A fitted model's guesses (not calculations):

With ML-HSE06, we obtain for SiScSrTiON glass (21.6 at.% Si, 8.1 at.% Sc, 7.3 at.% Sr, 1.5 at.% Ti, 52.8 at.% O and 8.6 at.% N) (remark: a learned potential made the glass) a predicted band gap including tail states of 4.31 eV. With ML-HSE06, we obtain for amorphous As55Sr42Ti3 oxide (remark: a learned potential made the glass) a predicted band gap including tail states of 4.64 eV.